Surrogate-model predictions

According to ML-r2SCAN+rVV10, Pm-3m NbIr3(100) on Pca21 PtGeSe(010) (remark: this method failed a lab check: work of separation) has a separation work of 2.7 J/m².

According to ML-r2SCAN+rVV10, a tetragonal TiAl3 (001)/cubic AlP (100) junction (remark: this method failed a lab check: work of separation) has a separation work of 2.8 J/m².